Rough figures, taken from calculations and perturbed at random.

When In migration by the vacancy mechanism in ZrN (Fm-3m, rock-salt, on Zr's site, paired with a vacancy of Zr) is treated with approximate DFT (r2SCAN), the top of the highest hop in which the guest moves is about 1.8 eV.
Within the approximate DFT (r2SCAN) approximation, the top of the highest hop in which the guest moves for vacancy-assisted diffusion of substitutional C on O sites in Y2O3 (Ia-3, bixbyite, charge state 0) takes the value about 2.38 eV.
We report the approximate hybrid DFT (HSE06) top of the highest hop in which the guest moves for vacancy-assisted diffusion of substitutional N on Si sites in SiC (P63mc, 4H, charge state +1) (remark: In r2SCAN a form with the empty site further from the guest, or the host further rearranged, lies up to 0.9 eV below the lowest compact form; In r2SCAN the search met a form with two or more host atoms on other elements' sites, 7.3 eV under the path's top; The program warned of excitonic_instability at the lowest form or on the highest hop, so an electronic state may not be the lowest; At the highest saddle the closed shell isn't the lowest electronic state) as about 8.1 eV.
Estimated top of the highest hop in which the guest moves for vacancy-assisted diffusion of substitutional Ga on C sites in C (Fd-3m, diamond-cubic, charge state -2, unpaired electrons: 1) (remark: r2SCAN's barrier changed by -0.39 eV from the smaller supercell to the larger, so it may not be converged in the cell's size) (approximate hybrid DFT (HSE06)): about 8.5 eV.
System: vacancy-assisted diffusion of substitutional In on Zr sites in ZrO2 (P21/c, monoclinic, charge state -5) (remark: The guest and the vacancy have formal charges of one sign, so they may repel, and be kept together only by the definition); functional: approximate DFT (r2SCAN); top of the highest hop in which the guest moves: about 1.71 eV.
Applied to vacancy-assisted diffusion of substitutional F on O sites in HfSiO4 (I41/amd, zircon-type, charge state +1), approximate hybrid DFT (HSE06) gives the top of the highest hop in which the guest moves as about 3.7 eV.
The approximate DFT (r2SCAN) prediction for the top of the highest hop in which the guest moves of vacancy-assisted diffusion of substitutional Al on Zr sites in ZrO2 (P21/c, monoclinic, charge state -5) (remark: The guest and the vacancy have formal charges of one sign, so they may repel, and be kept together only by the definition) is 1.12 eV.
For the top of the highest hop in which the guest moves of vacancy-assisted diffusion of substitutional Sr on Ge sites in GeO2 (P42/mnm, rutile, charge state -6) (remark: The guest and the vacancy have formal charges of one sign, so they may repel, and be kept together only by the definition), approximate hybrid DFT (HSE06) yields about 2.29 eV.
